Machine-learning estimates, not calculations

| compound | method | remark | work of separation [J/m²] |
|---|---|---|---|
| Im-3m Ta(100) on Fm-3m LuS(100) | surrogate r2SCAN+rVV10 | - | 2.05 |
| NbGa3(001)/Li(110) stack | surrogate r2SCAN+rVV10 | - | 2.04 |
| hexagonal GaN(11-20)/SrZnF4(001) stack | surrogate r2SCAN+rVV10 | - | 1.83 |
| TiC(100)/ZrTe3(001) stack | surrogate r2SCAN+rVV10 | - | 0.59 |
| ZrN(100)/YSb(100) stack | surrogate r2SCAN+rVV10 | - | 1.08 |
| NbBO4(110)/Ta2O5(110) stack | surrogate r2SCAN+rVV10 | - | 0.75 |
| Pt3Ge2(001)/KPrS2(0001) stack | surrogate r2SCAN+rVV10 | this method failed a lab check: work of separation | 0.53 |
| Ti(0001)/Y2Si2O7(111) | surrogate r2SCAN+rVV10 | this method failed a lab check: a work of adhesion's change between two substrates | 2.25 |
| Pm-3n Cr3Si(110) on Fm-3m BaF2(110) | surrogate r2SCAN+rVV10 | this method failed a lab check: work of separation | 1.23 |
| NdGa2(10-12)/In(001) stack | surrogate r2SCAN+rVV10 | - | 1.7 |
| Cmcm YGe(001) on P6/mmm HfB2(11-20) | surrogate r2SCAN+rVV10 | - | 2.76 |
| CdTe(110)/CdAs2O6(10-10) stack | surrogate r2SCAN+rVV10 | - | 0.54 |
| Fd-3m SrPd2(111) on R-3c CaCO3(10-14) | surrogate r2SCAN+rVV10 | this method failed a lab check: work of separation | 0.75 |
| CdSiAs2(110)/RbDyO2(10-11) stack | surrogate r2SCAN+rVV10 | - | 0.85 |
| ScPd3(111)/Sc3InN(111) stack | surrogate r2SCAN+rVV10 | - | 3.41 |
| HoTl(110)/Ge4As2Te7(0001) stack | surrogate r2SCAN+rVV10 | this method failed a lab check: work of separation | 1.25 |
| Fm-3m ThN(111) on P63/mcm Ti5Si3(0001) | surrogate r2SCAN+rVV10 | - | 2.99 |
| Fm-3m Cs2PtCl6(100) on I41/a CaWO4(001) | surrogate r2SCAN+rVV10 | - | 0.22 |
| PdSi(111)/In(001) stack | surrogate r2SCAN+rVV10 | - | 1.85 |
| ThCl4(101)/InSe(0001) (P63/mmc) stack | surrogate r2SCAN+rVV10 | - | 0.17 |
| SrPd5(0001)/SrF2(111) stack | surrogate r2SCAN+rVV10 | this method failed a lab check: work of separation | 0.55 |
| R-3m Ba3As2O8(0001) on I4/mmm Ba3In2O6(001) | surrogate r2SCAN+rVV10 | - | 0.65 |
| TaN(10-10) (P-6m2)/InPS4(100) stack | surrogate r2SCAN+rVV10 | this method failed a lab check: work of separation | 0.27 |
| Au(110)/LaPb3(110) stack | surrogate r2SCAN+rVV10 | - | 2.18 |